Estimates, from a fitted model

ML-estimated electron affinity [eV]:
Na3Te2AsS2 3.44
SnCH5N2Cl3 3.41
LiZnAu3C6N6 3.54
Rb10La3Cl19 0.98
Ba3C2I8 2.66
CuZnO4S4N4 4.48
Mg3GaP3 3.36
CsAl3O5 0.64
FeSnH5I3N2 3.55
SeS0.94O0.06 3.85
CsLi6Co3Cl13 3.48
GaAs0.99N0.01 4.28
Zr0.873Ge0.097Se2 (space group P-3m1) 5.03
CsK1.94Li0.06Sb 1.09
CH6NGeCl3 2.88
NiHgS2 4.43